Formula	Symmetry	Theory	Debye temperature [K]
RhCo2	I4/mmm	ML-r²SCAN	459
LiPdF4	Pmc21	ML-r²SCAN	337
GaVGeO6	P42nm	ML-r2SCAN+U	725
Al4Ag3	P6/mmm	ML-r²SCAN	306
Fe7Ge8	P2/m	ML-r²SCAN	414
Rh4Zn3Ge	P4/mmm	ML-r²SCAN	412
TaNbAl4CrRu	P4	ML-r²SCAN	458
C13H11FCuRh3	Cmc21	ML-r2SCAN+rVV10	310